Estimates, from a fitted model

Columns: ML-estimated band gap [electron volts]; ML-estimated formation enthalpy [eV atom⁻¹]; ML-estimated Debye temperature [K]; ML-estimated volume per atom [Å^3]; ML-estimated zero-frequency dielectric constant
Na2HgGe2S6 | 2.69 -0.69 203 24.0 10
B2P4Te3 | 1.26 -0.13 252 21.8 12
SnSe3 (space group P21/m) | 1.05 -0.36 182 26.1 15
Ba2ReSbO6 | 0.71 -2.34 315 15.22 26
Cu0.99Sb0.01O | 1.50 -0.79 334 10.52 11
Ge0.2Te0.49Pb0.8Se0.51 | 0.36 -0.38 167 29.8 150
orthorhombic As0.21P0.79 (space group Cmce, No. 64) | 0.20 -0.04 275 20.0 13
Cd0.1Mg0.9SnP2 | 1.87 -0.40 337 24.8 11
CaO2 | 5.22 -2.26 556 12.15 10
SrScGe4N7 | 3.40 -0.71 549 12.54 15
monoclinic C3.6B0.4Li9N7 (space group P21/m, No. 11) | 4.60 -0.66 491 11.13 7.0
Cd0.04In0.96Te0.07As0.93 | 0.56 -0.28 232 28.3 15
Ta2CdSe5 | 0.47 -0.81 177 23.5 23
In0.1Ga1.9GeS | 1.45 -0.43 310 22.3 15
Ba3Sr6Li6Sm2Sb10 | 0.76 -1.06 224 30.7 18
Mg0.85Sr0.15TeO4 | 3.67 -1.89 475 11.93 10